Estimated by a model fitted to DFT

Calculations on Ba3V2O8(01-12) [R-3m] on top of KLaTe2(10-14) [R-3m] with estimated r²SCAN+rVV10 yield a work of separation of 0.55 J/m².